Neural-network predictions for possibly hypothetical materials (not first-principles results):

With ML-r2SCAN with hybrid band edges, we obtain for a Ti0.6Nd0.4O1.8/GaN stack (remark: a learned potential made the glass; this method failed a lab check; 4f levels left out) an electron injection barrier of 1.08 eV.
With ML-r2SCAN, we obtain for AgCu9Cs3Se10 (space group #223) a formation energy from the elements of -0.49 eV/atom.